At the ML-r²SCAN with HSE06 band edges level, a Hf₃Si₂ contact on 6H-SiC (0001̄) (remark: this method failed a lab check) shows an electron barrier of 0.9 eV.
At the ML-r²SCAN with HSE06 band edges level, a BeCu contact on diamond (111) (remark: this method failed a lab check) shows an electron barrier of 4.5 eV.
According to ML-r²SCAN with HSE06 band edges, RuGa on ZnTe(001) (remark: this method failed a lab check) has an electron barrier of 1.4 eV.
According to ML-r²SCAN with HSE06 band edges, a Hf₂Ga₃ contact on 4H-SiC (0001̄) (remark: this method failed a lab check) has an electron barrier of 1.3 eV.
According to ML-r²SCAN with HSE06 band edges, a Ca₂N contact on Si (111), with Au segregated at the interface (remark: this method failed a lab check) has an electron barrier of 0.6 eV.
At the ML-r²SCAN with HSE06 band edges level, AuSn on GaAs(001) (remark: this method failed a lab check) shows an electron barrier of 0.7 eV.
At the ML-r²SCAN with HSE06 band edges level, an Ag₃Sb contact on BeTe (001) (remark: this method failed a lab check) shows an electron barrier of 2.0 eV.
According to ML-r²SCAN with HSE06 band edges, a ScPd contact on 3C-SiC (100) (remark: this method failed a lab check) has an electron barrier of 0.4 eV.
At the ML-r²SCAN with HSE06 band edges level, a Zr₃Ga₂ contact on 4H-SiC (0001̄) (remark: this method failed a lab check) shows an electron barrier of 1.4 eV.
At the ML-r²SCAN with HSE06 band edges level, a CaBi₂ contact on Ge (100) (remark: this method failed a lab check) shows an electron barrier of 0.3 eV.
At the ML-r²SCAN with HSE06 band edges level, a V₃Ir contact on ZnO (101̄0) (remark: this method failed a lab check) shows an electron barrier of -0.1 eV.
At the ML-r²SCAN with HSE06 band edges level, an Y₅Si₃ contact on 3C-SiC (110) (remark: this method failed a lab check) shows an electron barrier of 0.6 eV.